Estimates, from a fitted model

For each compound: ML-estimated formation enthalpy [eV per atom]; ML-estimated volume per atom [Å³/atom]
U2CH4S10 (No. 70), -0.67, 21.5
SrPuO3, -3.4, 15.48
Y2.9Th0.1Fe5O12, -2.6, 11.90
Nb2Pu, -0.05, 20.4
Cs3ThF7 (No. 11), -3.6, 22.3
UCuO4, -2.5, 12.98
NiU3O10, -2.9, 14.04
Y2.9Th0.1Sb5O12, -2.4, 16.24